# Estimates from a network trained on simulations for possibly hypothetical materials (not simulated directly)

ML-r²SCAN+rVV10 with HSE06 band edges run on Ga2Te5(121) (I4/m)/Li3TaO4(001) (C2/c) finished: CBO (Ga2Te5 relative to Li3TaO4) = -1.92 eV
ML-r²SCAN+rVV10 with HSE06 band edges run on MgMoN2(0001) (P6_3/mmc)/BaZrO3(100) (Pm-3m) finished: CBO (MgMoN2 relative to BaZrO3) = 0.89 eV
ML-r²SCAN+rVV10 with HSE06 band edges run on Y2O3(110) (Ia-3)/LaAlO3(110) (Pm-3m) finished: CBO (Y2O3 relative to LaAlO3) = 0.73 eV
ML-r²SCAN+rVV10 with HSE06 band edges run on Ta3N5(110) (Cmcm)/Mg2Sn(110) (Fm-3m), coincidence cell 2 finished: CBO (Ta3N5 relative to Mg2Sn) = -0.12 eV
ML-r²SCAN+rVV10 with HSE06 band edges run on Immm Na2PtO2(011) on Pnma LaInO3(100) finished: CBO (Na2PtO2 relative to LaInO3) = 0.60 eV
ML-r²SCAN+rVV10 with HSE06 band edges run on MgF2(110) (P4_2/mnm)/SrZn2P2(0001) (P-3m1) finished: CBO (MgF2 relative to SrZn2P2) = 1.53 eV
ML-r²SCAN+rVV10 with HSE06 band edges run on LaNbO4(010) (C2/c)/GeSe(001) (Pnma) finished: CBO (LaNbO4 relative to GeSe) = 0.81 eV
ML-r²SCAN+rVV10 with HSE06 band edges run on NaAlF4(010) (Cmcm)/AlInP2(100) (P-4m2) [zincblende (110)] finished: CBO (NaAlF4 relative to AlInP2) = 2.36 eV
ML-r²SCAN+rVV10 with HSE06 band edges run on P-4m2 InGaSb2(100) [zincblende (110)] on Pnma GdGaO3(001) (remark: 4f levels left out) finished: CBO (InGaSb2 relative to GdGaO3) = -2.23 eV
ML-r²SCAN+rVV10 with HSE06 band edges run on I4/mmm Ba2HfS4(001) on Pbca PdS2(001) finished: CBO (Ba2HfS4 relative to PdS2) = 0.49 eV
ML-r²SCAN+rVV10 with HSE06 band edges run on MgAl2Se4(0001) (R-3m)/Ba2CdO3(001) (C2/c) finished: CBO (MgAl2Se4 relative to Ba2CdO3) = -1.62 eV
ML-r²SCAN+rVV10 with HSE06 band edges run on Fm-3m BaF2(110) on I4/mmm Ca4P2O(001) finished: CBO (BaF2 relative to Ca4P2O) = 0.64 eV
ML-r²SCAN+rVV10 with HSE06 band edges run on MgF2(101) (P4_2/mnm)/KAgO(110) (I4/mmm) finished: CBO (MgF2 relative to KAgO) = 2.30 eV
ML-r²SCAN+rVV10 with HSE06 band edges run on AlP(110) (F-43m)/CsAu(110) (Pm-3m) finished: CBO (AlP relative to CsAu) = 0.81 eV
ML-r²SCAN+rVV10 with HSE06 band edges run on YOF(01-12) (R-3m)/BaHCl(001) (P4/nmm) finished: CBO (YOF relative to BaHCl) = 0.64 eV
ML-r²SCAN+rVV10 with HSE06 band edges run on LaCuOS(001) (P4/nmm)/AlWO4(20-1) (C2/m) finished: CBO (LaCuOS relative to AlWO4) = 2.10 eV
ML-r²SCAN+rVV10 with HSE06 band edges run on Pm-3m KMgH3(100) on P63mc PbI2(0001) [4H polytype] finished: CBO (KMgH3 relative to PbI2) = 3.43 eV
ML-r²SCAN+rVV10 with HSE06 band edges run on Ag2BaGeS4(001) (I-42m)/BP(100) (F-43m) finished: CBO (Ag2BaGeS4 relative to BP) = -0.47 eV
ML-r²SCAN+rVV10 with HSE06 band edges run on BiOI(001) (P4/nmm)/SrSe(100) (Fm-3m) finished: CBO (BiOI relative to SrSe) = -2.74 eV
ML-r²SCAN+rVV10 with HSE06 band edges run on Bi2GeO5(100) (Cmc2_1)/CoAl2O4(111) (Fd-3m) finished: CBO (Bi2GeO5 relative to CoAl2O4) = -2.85 eV
ML-r²SCAN+rVV10 with HSE06 band edges run on CaCN2(01-12) (R-3m)/Si2N2O(110) (Cmc2_1) finished: CBO (CaCN2 relative to Si2N2O) = -1.17 eV
ML-r²SCAN+rVV10 with HSE06 band edges run on ZnSe(110) (F-43m)/TiCoSb(110) (F-43m), coincidence cell 2 finished: CBO (ZnSe relative to TiCoSb) = -0.15 eV
ML-r²SCAN+rVV10 with HSE06 band edges run on ZnAl2O4(110) (Fd-3m)/RbNdO2(10-14) (R-3m) (remark: 4f levels left out) finished: CBO (ZnAl2O4 relative to RbNdO2) = -0.19 eV
ML-r²SCAN+rVV10 with HSE06 band edges run on Mg3NF3(100) (Pm-3m)/LaAsTe(100) (Pnma), coincidence cell 2 finished: CBO (Mg3NF3 relative to LaAsTe) = 1.83 eV